crystal	symmetry	system	theory	remark	result
AgAlS2(101) covered by TiO2(100) (P42/mnm)	-	-	ML-r²SCAN+rVV10	this method failed a lab check	ideal work of separation (W_sep) 0.84 J/m2
H4N4ReV	Pmma, #51	(0 0 1) face	ML-r²SCAN+rVV10	-	IP 2.59 eV
AlF6Fe	Cmce, #64	-	ML-r²SCAN+U	without LO-TO splitting	highest-frequency Γ mode without LO–TO splitting 716 1/cm
Br4GaNa	P21/c, #14	-	ML-HSE06	-	predicted band-gap energy 4.74 eV
Si(100)/ZnO(0001)A heterointerface, coincidence cell 2	-	-	ML-r²SCAN+rVV10 with HSE06 band edges	-	valence-band offset (film minus the substrate) 2.02 eV
AgF5Sn	C2/c, #15	-	ML-r²SCAN and HSE06	-	high-frequency relative permittivity 2.18
GeSe3Zn2	Cc, #9	native zinc interstitial (Zn_i), under the most favorable growth conditions for the defect	ML-r²SCAN with HSE06 band edges	further charges may be stable	defect formation energy with E_F halfway between the VBM and CBM 2.48 eV
Ga3InY3	C2/m, #12	-	ML-r²SCAN	-	predicted band-gap energy 0.00 eV
La2Pd3ScSn4	P-4m2, #115	-	ML-r²SCAN	-	predicted band-gap energy 0.00 eV
BaO8TeV2	P-3, #147	temperature: 300 K	ML-r²SCAN	-	isotopically pure κ_ph 1.07 W/m·K
Ga3Mn4Si4Ti4Zn3	C2/m, #12	-	ML-r²SCAN	-	ΔE_f -0.37 eV per atom
K2NpO6Tl3	Pccm, #49	oxygen vacancy (V_O)	ML-HSE06	further charges may be stable	transition level ε(1+/0) measured from the VBM 1.57 eV